Machine-learning estimates, not calculations

[ML-predicted r2SCAN+rVV10] hexagonal InN(11-20)/trigonal BaZnO2(01-12) stack: work of separation = 1.66 J/m²
[ML-predicted r2SCAN+rVV10] cubic Pt(111)/hexagonal Ti3AlC2(0001) stack: work of separation = 5.98 J/m²
[ML-predicted r2SCAN+rVV10] cubic HfRu(110)/hexagonal Ni3N(0001) stack: work of separation = 4.83 J/m²
[ML-predicted r2SCAN+rVV10] cubic ZnS(110)/cubic K2Se(110) stack: work of separation = 0.67 J/m²
[ML-predicted r2SCAN+rVV10] Fm-3m Rh(100) on Fm-3m InTe(100): work of separation = 2.71 J/m²
[ML-predicted r2SCAN+rVV10] monoclinic Pd7Se2(001)/cubic Ir(100) stack: work of separation = 3.59 J/m²
[ML-predicted r2SCAN+rVV10] cubic Si(110)/tetragonal ZnSiAs2(110) stack: work of separation = 2.52 J/m²
[ML-predicted r2SCAN+rVV10] Li(110) on NiGe(111) (MnP structure) (remark: this method has passed no lab check, and failed one on pairs that react): work of separation = 2.01 J/m²
[ML-predicted r2SCAN+rVV10] Pnma ScAlO3(100) on Fm-3m RbBr(110): work of separation = 0.89 J/m²
[ML-predicted r2SCAN+rVV10] cubic YbIn(100)/cubic TiRu(111) stack: work of separation = 3.68 J/m²
[ML-predicted r2SCAN+rVV10] cubic Ag(110)/cubic K2S(110) stack (remark: this method failed a lab check: work of separation): work of separation = 0.74 J/m²
[ML-predicted r2SCAN+rVV10] cubic CoSi2(111)/cubic MgAu(110) stack: work of separation = 2.15 J/m²